Zr3Al on amorphous HfO2 / ML-DFT-r2SCAN (remark: a learned potential made the glass) / unrelaxed interfacial separation energy per unit area 3.33 J/m^2
orthorhombic UAuClF$_5$ in Cmc2$_1$ / ML-r2SCAN+rVV10 / predicted electronic band gap 0.61 eV